Output of a DFT surrogate for possibly hypothetical materials (not first-principles results).

We ran ML-r2SCAN on SrMg5Zn2 (Immm) and found that its shear-wave speed c_s is 2.78 km s⁻¹.

We ran ML-r2SCAN on TiPtGe (C2) and found that its shear-wave speed c_s is 2.55 km s⁻¹.